Estimates for ideal, clean interfaces

* MnAl(001) deposited on NiAl(110): ML-r2SCAN+rVV10 work of separation 3.51 J/m²
* FePt(001) deposited on Fe3O4(100): ML-r2SCAN+rVV10 work of separation 3.36 J/m²
* TaAs(001) deposited on Ir(111): ML-r2SCAN+rVV10 work of separation 6.33 J/m²
* Nb5B6(010) deposited on HfSi(001): ML-r2SCAN+rVV10 work of separation 3.88 J/m²
* CoAl(110)/LaGaO3(100) (orthorhombic perovskite type) stack: ML-r2SCAN+rVV10 (remark: this method failed a lab check: a work of adhesion's change between two substrates) work of separation 1.67 J/m²
* TaAs2(20-1) deposited on HfRu(111): ML-r2SCAN+rVV10 work of separation 3.46 J/m²
* Ta2AlC(0001) deposited on V5Si3(101): ML-r2SCAN+rVV10 work of separation 4.93 J/m²
* hexagonal Co(0001) deposited on Mg2NF(100): ML-r2SCAN+rVV10 (remark: this method failed a lab check: work of separation) work of separation 1.55 J/m²
* hexagonal Co(10-10) deposited on SrF2(111): ML-r2SCAN+rVV10 (remark: this method failed a lab check: work of separation) work of separation 0.54 J/m²
* RuAl(100) deposited on La2O2Te(103): ML-r2SCAN+rVV10 (remark: this method failed a lab check: work of separation) work of separation 2.09 J/m²
* MgB2(10-11) deposited on Sc2O2S(0001): ML-r2SCAN+rVV10 (remark: this method failed a lab check: work of separation) work of separation 0.92 J/m²
* I4/mmm ZrH2(101) on Fm-3m TiN(100): ML-r2SCAN+rVV10 work of separation 2.04 J/m²
* Zr3Te(101) deposited on hexagonal MoS2(0001): ML-r2SCAN+rVV10 (remark: this method failed a lab check: work of separation) work of separation 1.14 J/m²
* K2O(110) deposited on RbAu(110): ML-r2SCAN+rVV10 work of separation 0.46 J/m²
* La(001) on B-ended ZrB2(0001) (aluminium diboride structure): ML-r2SCAN+rVV10 (remark: this method has passed no lab check, and failed one on pairs that react) work of separation 4.49 J/m²
* P-6m2 WN(10-12) on Cmcm DyCl3(010): ML-r2SCAN+rVV10 (remark: this method failed a lab check: work of separation) work of separation 0.88 J/m²
* R-3m Y2C(0001) on P63mc GaN(0001)A: ML-r2SCAN+rVV10 (remark: this method failed a lab check: work of separation) work of separation 3.73 J/m²
* hexagonal NbN(10-11) deposited on BiTi8O7(010): ML-r2SCAN+rVV10 work of separation 3.2 J/m²
* AlP(110) deposited on MgF2(110): ML-r2SCAN+rVV10 work of separation 1 J/m²
* WB(001) deposited on TmIn3(110): ML-r2SCAN+rVV10 work of separation 2.54 J/m²
* CrSi2(10-10) deposited on ScPdSb(110): ML-r2SCAN+rVV10 work of separation 2.97 J/m²
* I4/mcm Ta2Ni(110) on Pm-3m RbCaF3(110): ML-r2SCAN+rVV10 (remark: this method failed a lab check: work of separation) work of separation 1.25 J/m²
* Na(110) deposited on Ti8Se3(001): ML-r2SCAN+rVV10 work of separation 0.97 J/m²
* Cu15Si4(100) deposited on YSb(100): ML-r2SCAN+rVV10 work of separation 1.68 J/m²